## Be2GeS4 (space group No. 82), neutral S monovacancy, S-rich growth conditions
ML-r2SCAN results
formation energy: 2.4 eV

## Sr5V9 (space group R-3m), neutral Sr vacancy, Sr-rich
ML-r2SCAN results
formation energy: 1.2 eV

## ErZrCo6 (space group R3m), neutral Er vacancy, Er-rich
ML-r2SCAN results
formation energy: 2.6 eV

## Cu4Ta2O9 (space group Pbcn), neutral O vacancy, O-rich
ML-PBEsol results
formation energy: 2.7 eV

## Sr3BN3 (space group P4/mmm), neutral N vacancy, N-rich
ML-r2SCAN results
formation energy: 2.5 eV

## Zr3Fe12Ge16 (space group I4/mmm), neutral Ge vacancy, Ge-rich
ML-r2SCAN results
formation energy: 0.5 eV

## CuAlF5 (space group No. 63), neutral F monovacancy, F-rich growth conditions
ML-r²SCAN+U results
formation energy: 4.2 eV

## CaAl2Se4 (space group No. 70), neutral Se monovacancy, Se-rich growth conditions
ML-r2SCAN results
formation energy: 3.6 eV

## K5Sn2 (space group No. 166), neutral Sn monovacancy, Sn-rich growth conditions
ML-r2SCAN results
formation energy: 1.3 eV

## GeSi5 (space group No. 5), neutral Ge monovacancy, Ge-rich growth conditions
ML-r2SCAN results
formation energy: 3.9 eV

## As (space group Im-3m), neutral As vacancy, As-rich
ML-r2SCAN results
formation energy: 0.1 eV

## SiOCl2 (space group No. 5), neutral Si monovacancy, Si-rich growth conditions
ML-r²SCAN+rVV10 results
formation energy: 10.5 eV

## CaPtFe (space group No. 62), neutral Fe monovacancy, Fe-rich growth conditions
ML-r2SCAN results
formation energy: 0.5 eV

## Rb3Y2NpSe6 (space group C2/m), neutral Se vacancy, Se-rich
ML-r2SCAN results
formation energy: 4.9 eV

## NiPtGd (space group Pnma), neutral Pt vacancy, Pt-rich
ML-r2SCAN results
formation energy: 2.5 eV

## NaLiNp2O6 (space group No. 123), neutral O monovacancy, O-rich growth conditions
ML-r2SCAN results
formation energy: 4.0 eV

## Na2HfSe2S (space group No. 71), neutral Se monovacancy, Se-rich growth conditions
ML-r²SCAN+rVV10 results
formation energy: 4.0 eV

## Sr3Lu2O6 (space group No. 139), neutral O monovacancy, O-rich growth conditions
ML-r2SCAN results
formation energy: 6.3 eV

## Si6Mo12C (space group No. 140), neutral Si monovacancy, Si-rich growth conditions
ML-r2SCAN results
formation energy: 2.3 eV

## Cs2SiTe4 (space group Pnma), neutral Te vacancy, Te-rich
ML-r²SCAN+rVV10 results
formation energy: 0.9 eV

## Zr2CrAg (space group No. 85), neutral Cr monovacancy, Cr-rich growth conditions
ML-r2SCAN results
formation energy: 1.4 eV

## Cs2TeSe4 (space group No. 5), neutral Se monovacancy, Se-rich growth conditions
ML-r²SCAN+rVV10 results
formation energy: 0.7 eV

## ZrVGa (space group No. 190), neutral Zr monovacancy, Zr-rich growth conditions
ML-r2SCAN results
formation energy: 3.7 eV

## Ti2Ag3Rh24Au3 (space group No. 71), neutral Ti monovacancy, Ti-rich growth conditions
ML-r2SCAN results
formation energy: 4.4 eV